- Mo3Pt (#59): ML-DFT (r2SCAN) resistivity–mean free path product along the worst axis 13.1 ×10⁻¹⁶ Ω m²
- Sn5Se6 (#163): ML-DFT (r2SCAN) resistivity–mean free path product along the worst axis 47.8 ×10⁻¹⁶ Ω m²
- Ca6IrAu (P2): ML-DFT (r2SCAN) resistivity–mean free path product along the worst axis 36.5 ×10⁻¹⁶ Ω m²
- Ca3Hf7Rh4 (#3): ML-DFT (r2SCAN) resistivity–mean free path product along the worst axis 49.3 ×10⁻¹⁶ Ω m²